Values estimated by a neural network for materials that may not exist (not calculations):

Formula & Symmetry & System & Method & Surface energy [J/m2] \\
\hline
V3BiN & Pm-3m & (110) surface & ML-DFT-r2SCAN & 1.3 \\